These calculated values have been blurred a little, so none is exact.

For the InAs/GaSb(001) heterojunction with an interfacial Se_Sb defect (incorporated dose: 1.33x10^14 at/cm2), the energy difference ΔE (Sb site in the bulk-like region of GaSb minus main interfacial site) at the approximate r²SCAN level of theory is 0.25 eV.
Evaluating the energy difference ΔE (substitutional site in the 2nd Ge atomic plane minus main interfacial site) for Sb incorporated on Ge or Si sites at the boundary between the Ge layer and the underlying Si(111) (incorporated dose: 1.95x10^14 at/cm2) with approximate r²SCAN gives about 0.16 eV.
Using approximate HSE06, we find that the ΔE vs. main interface site (Si site, Si interior) for As substituting for Si at the interface between GaP and the Si(001) substrate (incorporated dose: 1.69x10^14 at/cm2) is about 0.2 eV.
For the copper interstitial at the interface between In0.25Ga0.75N and the GaN(0001) substrate (incorporated dose: 2.85x10^14 at/cm2), the approximate r²SCAN energy of the interstitial configuration in the interior of the In0.25Ga0.75N layer, measured from the primary interface site is 0.0 eV.
The approximate HSE06 energy difference ΔE (Ga site in the bulk-like region of GaAs minus main interfacial site) for a substitutional Fe impurity (Al or Ga site) at the AlAs/GaAs(001) interface (incorporated dose: 1.56x10^14 at/cm2) is about 0.0 eV.
The approximate HSE06 result for the energy difference ΔE (Ga site in the bulk-like region of Al0.5Ga0.5As minus main interfacial site) of Zn in place of Al or Ga at the interface of Al0.5Ga0.5As on GaAs(001) (1.56×10¹⁴ per cm²) is 0.10 eV.
For substitutional C on Ge or Si sites at the Si0.75Ge0.25/Si(001) interface (incorporated dose: 1.69x10^14 at/cm2) (remark: the alloy is an ordered stand-in), the ΔE vs. main interface site (Si site, Si interior) at the approximate HSE06 level of theory is 0.0 eV.
At the approximate r²SCAN level, the energy difference ΔE (Ge site in the bulk-like region of Si0.5Ge0.5 minus main interfacial site) for substitutional As on Ge or Si sites at the Si0.5Ge0.5/Si(110) interface (incorporated dose: 1.19x10^14 at/cm2) (remark: the alloy is an ordered stand-in) is -0.05 eV.
For a system consisting of Mn in place of Al, Ga or In at the interface of In0.5Al0.5As on In0.5Ga0.5As(001) (1.44×10¹⁴ per cm²), the approximate r²SCAN ΔE vs. main interface site (Ga site, In0.5Ga0.5As atomic layer 4) is 0.03 eV.
This section concerns S in place of Ge or Si at the interface of Ge on Si(110) (1.59×10¹⁴ per cm²), whose energy difference ΔE (substitutional site in the 2nd Ge atomic plane minus main interfacial site) in approximate r²SCAN is 0.0 eV.
If approximate r²SCAN is used for Mg_Ge or Mg_Si at the interface between Si and the Si0.75Ge0.25(001) substrate (incorporated dose: 1.66x10^14 at/cm2) (remark: the alloy is an ordered stand-in), the resulting dopant energy on the Si lattice site in the second Si0.75Ge0.25 atomic layer from the interface, relative to the primary interface site is about -0.01 eV.
The approximate r²SCAN relative energy (N-site substitution in the 6th GaN atomic layer vs. main interfacial site) for P in place of N at the interface of AlN on GaN(0001) (2.85×10¹⁴ per cm²) is about 0.01 eV.
Next is Ga in place of Ge or Si at the interface of Ge on Si(110) (1.59×10¹⁴ per cm²), where approximate HSE06 puts the energy difference ΔE (substitutional site in the 2nd Ge atomic plane minus main interfacial site) at 0.02 eV.
The value we adopt for the approximate r²SCAN energy difference ΔE (substitutional site in the 2nd Si atomic plane minus main interfacial site) of substitutional Bi on Ge or Si sites at the Si0.5Ge0.5/Si(110) interface (incorporated dose: 1.19x10^14 at/cm2) (remark: the alloy is an ordered stand-in) is about 0.02 eV.
Based on approximate r²SCAN, the relative energy (P-site substitution in the 6th InP atomic layer vs. main interfacial site) for a substitutional Se impurity (As or P site) at the In0.5Al0.5As/InP(001) interface (incorporated dose: 1.43x10^14 at/cm2) is estimated at -0.03 eV.
Within the approximate HSE06 approximation, the energy difference ΔE (substitutional site in the 3rd Ge atomic plane minus main interfacial site) for Si substituting for Ge at the interface between GaAs and the Ge(001) substrate (incorporated dose: 1.55x10^14 at/cm2) takes the value about 0.0 eV.
Q: What is the approximate r²SCAN E_rel (replacing Ga, GaAs atomic layer 3, ref. main interface site) for a substitutional Mn impurity (Al or Ga site) at the Al0.25Ga0.75As/GaAs(001) interface (incorporated dose: 1.56x10^14 at/cm2)? A: 0.1 eV.
